Approximate values from a learned model for materials that may not exist (not calculations):

We ran ML-r2SCAN meta-GGA on Ca2CuTe4 (space group Fd-3m, cubic) and found that its predicted band gap is 0.0 eV.